These calculated values have been blurred a little, so none is exact.

For reference, the approximate HSE06+SOC electron Schottky barrier shift Δφ$_{Bn}$ for sample 14 of the contact of amorphous Ti$_{0.50}$Si$_{0.50}$ on silicon with Si replaced by Se at plane 3, site 1 (4 Si neighbours) (remark: the film changed) is -0.04 eV.
The approximate HSE06 number for the metastable E$_{c}$ − ε(2+/+) of a pair made of a vacancy on the O sublattice and a H interstitial defect in bixbyite diindium trioxide (Ia-3) (remark: the atom fills the vacancy) is about 0.28 eV.
For the CBM of In$_{0.625}$Al$_{0.375}$P$_{0.375}$Sb$_{0.625}$ relative to GaSb for GaSb/In0.625Al0.375P0.375Sb0.625 on GaSb(001), the approximate HSE06+SOC value is about -0.22 eV.
The entry for the interface of In0.5Al0.5As on InP(001) records the approximate HSE06 CBM of In$_{0.5}$Al$_{0.5}$As relative to InP as about 0.15 eV.
The entry for Al$_{2}$O$_{3}$ covered by crystalline Ag$_{3}$Ta, with 4.5 O/nm² at the interface (remark: a learned potential made the glass) records the approximate r2SCAN W$_{sep}$ (unrelaxed) as 2.31 J/m².
